Crystal	Theory	Remark	Young's modulus of elasticity [GPa]
amorphous Zr33Nb25Fe24La18 oxide	ML-r2SCAN+rVV10	a learned potential made the glass	100
amorphous Hf29.6Al9.4O36.6N24.4	ML-r2SCAN+rVV10	a learned potential made the glass	167
amorphous Ti-La-Ta-O (cation ratio Ti:La:Ta = 74:23:3)	ML-r2SCAN+rVV10	a learned potential made the glass	110
amorphous Si-Al-Hf-Zr-O (cation ratio Si:Al:Hf:Zr = 35:31:26:8)	ML-r2SCAN+rVV10	a learned potential made the glass	107
amorphous Co14Te86	ML-r2SCAN+rVV10	a learned potential made the glass	22.5
amorphous Nb-Zr-Hf-O (cation ratio Nb:Zr:Hf = 49:29:22)	ML-r2SCAN+rVV10	a learned potential made the glass	103
amorphous Si-Al-B-Ca-O (cation ratio Si:Al:B:Ca = 45:28:15:12)	ML-r2SCAN+rVV10	a learned potential made the glass	69
amorphous Ti63Al29La8 oxide	ML-r2SCAN+rVV10	a learned potential made the glass	128
amorphous Si88Sr12 oxide	ML-r2SCAN+rVV10	a learned potential made the glass	64
amorphous Hf-Sr-La-O (cation ratio Hf:Sr:La = 40:36:24)	ML-r2SCAN+rVV10	a learned potential made the glass	83
amorphous Si80Ir10La10 oxide	ML-r2SCAN+rVV10	a learned potential made the glass	66
amorphous silicon-arsenic-selenium (27 at.% Si, 22 at.% As and 51 at.% Se)	ML-r2SCAN+rVV10	a learned potential made the glass	16.0
amorphous As43Ge20Se37	ML-r2SCAN+rVV10	a learned potential made the glass	22.9
amorphous As93In7 oxide	ML-r2SCAN+rVV10	a learned potential made the glass	45.9
amorphous zirconium-aluminum-boron (54 at.% Zr, 8 at.% Al and 38 at.% B)	ML-r²SCAN	a learned potential made the glass; the modulus is about 15% above a fully relaxed glass's	140
amorphous Bi78Co16Hf6 oxide	ML-r2SCAN+rVV10	a learned potential made the glass	46.8
amorphous Al58La42 oxide	ML-r2SCAN+rVV10	a learned potential made the glass	98
amorphous Al-Si-Ti-Nb-O (cation ratio Al:Si:Ti:Nb = 36:32:24:8)	ML-r2SCAN+rVV10	a learned potential made the glass	94
amorphous Sb44Ge22Te28Se6	ML-r2SCAN+rVV10	a learned potential made the glass	29.1
amorphous silicon-selenium (58 at.% Si and 42 at.% Se)	ML-r2SCAN+rVV10	a learned potential made the glass	40.2
amorphous Sn-Al-In-O (cation ratio Sn:Al:In = 74:21:5)	ML-r2SCAN+rVV10	a learned potential made the glass	137
amorphous Si28.7Ca14.1O28.6N28.6	ML-r2SCAN+rVV10	a learned potential made the glass	119
amorphous zirconium-hydrogen (44 at.% Zr and 56 at.% H, 2.582 g/cm3)	ML-r2SCAN+rVV10	a learned potential made the glass	156
amorphous Fe69B21Si10	ML-r²SCAN	a learned potential made the glass; the modulus is about 15% above a fully relaxed glass's	184
amorphous zirconium-phosphorus-tellurium-selenium (46 at.% Zr, 7 at.% P, 21 at.% Te and 26 at.% Se)	ML-r2SCAN+rVV10	a learned potential made the glass	62
amorphous germanium-tellurium-selenium (17 at.% Ge, 16 at.% Te and 67 at.% Se)	ML-r2SCAN+rVV10	a learned potential made the glass	14.2
amorphous germanium-selenium (55 at.% Ge and 45 at.% Se)	ML-r2SCAN+rVV10	a learned potential made the glass	35.9
amorphous Zn45In33Si16Sn6 oxide	ML-r2SCAN+rVV10	a learned potential made the glass	97
amorphous La/Si-doped HfO2 (10 cation % La and 8 cation % Si)	ML-r2SCAN+rVV10	a learned potential made the glass	133
amorphous La-Ba-Sr-O (cation ratio La:Ba:Sr = 58:25:17)	ML-r2SCAN+rVV10	a learned potential made the glass	55
amorphous Al42Sc32La26 oxide	ML-r2SCAN+rVV10	a learned potential made the glass	112
amorphous iron-molybdenum-hafnium (70 at.% Fe, 22 at.% Mo and 8 at.% Hf)	ML-r²SCAN	a learned potential made the glass; the modulus is about 15% above a fully relaxed glass's	142